| Formula | Space group | Method | Estimated energy gap [eV] |
|---|---|---|---|
| K3CaZn2F9 | P-1, #2 | ML-hybrid DFT (HSE06) | 7.12 |
| Y2NiIrB2N2 | P-4m2, #115 | ML-hybrid DFT (HSE06) | 0.00 |